SrZnHf2N4 (space group Cmcm, No. 63) by ML-HSEsol -> static ε_r 69
a-Al0.7Mg0.3O0.98N0.25/GaAs interface by ML-r²SCAN with hybrid band edges (remark: a learned potential made the glass; this method failed a lab check) -> conduction band offset (insulator relative to the semiconductor) 1.72 eV